Machine-learning estimates, not calculations

When Nb3B2(100) covered by TiAl(110) is calculated with estimated r²SCAN+rVV10, the interfacial work of separation is 3.81 J/m².
We ran estimated r²SCAN+rVV10 on TiRu(110) covered by MoN(10-10) and found that its interfacial work of separation is 4.42 J/m².